Machine-learning estimates, not calculations

Q: What does ML-hybrid DFT (HSE06) give for Zn on Al's site next to interstitial N in wurtzite AlN (space group P63mc)?
A: The binding energy (positive if they attract) (Fermi level at the valence band's top) is 1.59 eV.

Q: What does ML-estimated hybrid DFT (HSE06) give for a complex of Ba at the In position and B at the In position in zinc-blende indium phosphide (space group F-43m, No. 216)?
A: The binding energy (positive if they attract) (between neutral defects) is 0.64 eV.

Q: What does ML-estimated hybrid DFT (HSE06) give for Nb on W's site next to interstitial F in 2H-WS2 (space group P63/mmc)?
A: The binding energy (positive if they attract) (Nb_W(-1) + F_i(-1) → Nb_W–F_i(-2)) is -0.38 eV.

Q: What does ML-estimated hybrid DFT (HSE06) give for a complex of S at the C position and O at the Si position in 4H-silicon carbide?
A: The binding energy (positive if they attract) (O_Si(0) + S_C(+1) → O_Si–S_C(+1)) is 2.88 eV.

Task: estimate the estimated hybrid DFT (HSE06) result for a complex of Te at the O position and Hf at the Sn position in α-tin monoxide.
Answer: binding energy (positive if they attract) (Hf_Sn(0) + Te_O(0) + h⁺ → Hf_Sn–Te_O(+1)) 0.25 eV

Task: estimate the ML-predicted hybrid DFT (HSE06) result for a complex of Ge at the Al position and Cl at the O position in alpha-aluminum oxide (space group R-3c, No. 167).
Answer: binding energy (positive if they attract) (Cl_O(+1) + Ge_Al(-1) → Cl_O–Ge_Al(0)) 1.02 eV

Q: What does ML-estimated hybrid DFT (HSE06) give for a complex of P at the Si position and Ca at the Si position in beta-silicon nitride (space group P63/m, No. 176)?
A: The binding energy (positive if they attract) (Ca_Si(0) + P_Si(+1) → Ca_Si–P_Si(+1)) is 0.84 eV.

Task: estimate the estimated hybrid DFT (HSE06) result for a complex of a K interstitial defect and a K interstitial defect in quartz (silica) (space group P3221, No. 154).
Answer: binding energy (positive if they attract) (K_i(-1) + K_i(+1) → K_i–K_i(0)) 2.11 eV

Q: What does ML-estimated hybrid DFT (HSE06) give for a complex of a Li interstitial defect and Ti at the Zn position in wurtzite zinc oxide?
A: The binding energy (positive if they attract) (between neutral defects) is -0.36 eV.

Task: estimate the ML-predicted hybrid DFT (HSE06) result for a complex of a vanadium interstitial defect and W at the Si position in zircon (ZrSiO4).
Answer: binding energy (positive if they attract) (between neutral defects) 1.4 eV

Q: What does ML-estimated hybrid DFT (HSE06) give for an Au-vacancy complex in cubic diamond (carbon)?
A: The binding energy (positive if they attract) (Au_C(-1) + v_C(0) → Au_C–v_C(-1)) is 8.41 eV.

Q: What does ML-estimated hybrid DFT (HSE06) give for a complex of Re at the Hf position and B at the Hf position in monoclinic hafnia?
A: The binding energy (positive if they attract) (B_Hf(-1) + Re_Hf(-2) → B_Hf–Re_Hf(-3)) is 0.19 eV.

Q: What does ML-estimated hybrid DFT (HSE06) give for a complex of Sr at the W position and Nb at the W position in 2H-tungsten diselenide?
A: The binding energy (positive if they attract) (Nb_W(-1) + Sr_W(+1) + h⁺ → Nb_W–Sr_W(+1)) is 0.72 eV.

Q: What does ML-estimated hybrid DFT (HSE06) give for Al on Ga's site next to As on Ga's site in wurtzite GaN (space group P63mc)?
A: The binding energy (positive if they attract) (Al_Ga(0) + As_Ga(+2) → Al_Ga–As_Ga(+2)) is -0.03 eV.

Q: What does surrogate hybrid DFT (HSE06) give for a complex of Sn at the Ti position and Ga at the Ti position in anatase titanium dioxide (space group I41/amd, No. 141)?
A: The binding energy (positive if they attract) (Ga_Ti(+1) + Sn_Ti(0) → Ga_Ti–Sn_Ti(+1)) is 0.14 eV.

Task: estimate the ML-predicted hybrid DFT (HSE06) result for a complex of a native O interstitial and La at the Zr position in HZO (space group Pc, No. 7) (long-range-ordered alloy).
Answer: binding energy (positive if they attract) (La_Zr(-1) + O_i(0) → La_Zr–O_i(-1)) 0.46 eV